We used a machine-learned model to estimate what the named method would give for every value below; these are not calculations or measurements. Some random noise has been added.

Question: For Fe occupying one Si site with one In atom in place of a host Ge atom as its nearest neighbour in SiGe, what is the defect-pair binding energy (all species neutral, positive for attraction) in ML-HSE06? Answer: 0.5 eV.
Going by ML-HSE06, the neutral-state binding energy for an interstitial C atom as a nearest neighbour of Re occupying one Si site in 3C-SiC should be about 2.2 eV.
The ML-r2SCAN+rVV10 data give the impurity-modified work of separation for the Rh(111)/SiO2(111) (α-cristobalite structure) boundary decorated with a sheet density of 9.5e14 Cl atoms per cm² (remark: this method failed a lab check: a work of adhesion's change between two substrates) as 0.3 J/m².
For the impurity-modified work of separation of the interface between Au(001) and HfO2(-111) (baddeleyite structure) containing Mn at 1.20 monolayer coverage (remark: this method failed a lab check: a work of adhesion's change between two substrates), ML-r2SCAN+rVV10 yields 1.6 J/m².
The pair binding energy (neutral charge states, negative if unbound) that ML-HSE06 assigns to a single Sr atom replacing Si paired with the Zr_i defect at nearest-neighbour distance in SiGe (F-43m) is 2.72 eV.
At the ML-HSE06 level, the pairwise binding energy for a single La atom replacing Ti and substitutional C on the O site in adjacent positions in the rutile TiO2 lattice (remark: all defects neutral) is 1.89 eV.
This section concerns Pd(001) on tugarinovite-type MoO2(100) with S at a coverage of 3/4 ML trapped beneath the film (remark: not checked against measurements), whose work of separation after relaxation in ML-r2SCAN is 0.5 J/m2.
The interfacial dopant segregation energy that ML-r2SCAN assigns to an extra C atom between lattice sites at the interface of Si(001) with an overlayer of HfSn (remark: an idealized interface) is about -2.60 eV.
We consider an interface between Ni2Ge (Co2Si type) and Ge(001) containing C at a site normally held by Ge (remark: an idealized interface), for which the ML-r2SCAN dopant segregation energy is -0.83 eV.
The short answer is that the ML-HSE06 pair dissociation energy (energy needed to split the neutral pair into isolated neutral defects) for the nearest-neighbour configuration of the H_O substitutional defect and Nb substituting for Sn in SnO (P4/nmm) is about 0.3 eV.
If you need the pair binding energy for interstitial Sc as a nearest neighbour of substitutional Zn on the Ge site in SiGe (remark: all defects neutral), ML-HSE06 gives 2.3 eV.
